However they are worded, all statements below give machine-learned estimates of the named method's results, not calculations or measurements. Some random noise has been added.

In this work, the binding energy (cost of moving the two defects far apart, all species neutral) for substitutional N on the S site directly beside a single W atom replacing Mo in bulk 2H-MoS2 at the ML-estimated HSE06 level is 0.2 eV.
What does ML-estimated HSE06 give for the pair binding energy (energy of the isolated neutral defects minus that of the neutral pair) of the Sc_La substitutional defect paired with a vacancy left by a missing Al atom at nearest-neighbour distance in rhombohedral LaAlO3? about 0.62 eV.
Estimated pair dissociation energy (energy needed to split the neutral pair into isolated neutral defects) for one H atom in place of a host O atom and one Ti atom in an interstitial position in adjacent positions in the Al2O3 (R-3c) lattice (ML-estimated HSE06): about 2.04 eV.
Estimated binding energy (cost of moving the two defects far apart, all species neutral) for Bi substituting for Ga paired with an empty As lattice site at nearest-neighbour distance in In0.5Ga0.5As, with In and Ga in alternate (001) planes (the real alloy is mostly random) (ML-estimated HSE06): 2.3 eV.
According to ML-estimated HSE06, the neutral-pair binding energy for P on the O sublattice and one H atom in an interstitial position on neighbouring sites in α-quartz SiO2 equals 4.58 eV.
ML-estimated HSE06 puts the pairwise binding energy for the Sc_i defect immediately neighbouring a single Li atom replacing Zn in ZnSe (remark: all defects neutral) at 3.33 eV.
This section concerns the 1NN complex of a single Hf atom replacing Si with a single Pd interstitial in ZrSiO4, whose complex binding energy (sum of the two neutral formation energies minus that of the neutral pair) in ML-estimated HSE06 is 0.8 eV.
ML-estimated HSE06 predicts the neutral-state binding energy for the S-on-N substitution and interstitial S side by side in β-Si3N4 to be about 3.6 eV.
Method: ML-estimated HSE06; property: neutral complex binding energy; structure: a single W atom replacing Mo in the first coordination shell of an extra vanadium atom on the monolayer in monolayer MoS2; value: about 1.4 eV.
For Na substituting for Zn and Au at an interstitial site side by side in zinc-blende ZnTe, the neutral binding energy (referenced to the two isolated neutral defects, positive if pairing is favoured) at the ML-estimated HSE06 level of theory is 0.9 eV.
Going by ML-estimated HSE06, the pairing energy (isolated neutral defects minus neutral pair, positive if bound) for the nearest-neighbour pair of S occupying one Se site and substitutional As on the Mo site in monolayer MoSe2 should be 0.65 eV.
Question: For a single Zn adatom adjacent to substitutional Te on the S site in monolayer WS2 (remark: all defects neutral), what is the defect-pair binding energy in ML-estimated HSE06? Answer: 0.4 eV.
Evaluating the pair binding strength (energy by which the neutral pair lies below its separate neutral constituents) for Br on the N sublattice in the first coordination shell of an interstitial Pd atom in β-Si3N4 with ML-estimated HSE06 gives 0.2 eV.
For the nearest-neighbour configuration of the Mo_i defect and a single Cu interstitial in 3C-SiC, ML-estimated HSE06 gives the binding energy (cost of moving the two defects far apart, all species neutral) as about 1.41 eV.
Entry for a vacant O site paired with an extra W atom between lattice sites at nearest-neighbour distance in Cu2O (Pn-3m): ML-estimated HSE06 binding energy (neutral pair relative to its separate neutral parts, positive if bound) = about 1.0 eV.
Note that the ML-estimated HSE06 neutral-pair binding energy (positive when the pair is more stable than its separate neutral parts) for the nearest-neighbour pair of the F_i defect and the Cu interstitial in InGaAs2 is 0.6 eV.
The ML-estimated HSE06 result for the pair binding energy (neutral charge states, negative if unbound) of the nearest-neighbour pair of one Sc atom in place of a host Ga atom and Nb at a site normally held by In in In0.5Ga0.5As, with In and Ga in alternate (001) planes (the real alloy is mostly random) is about 0.9 eV.
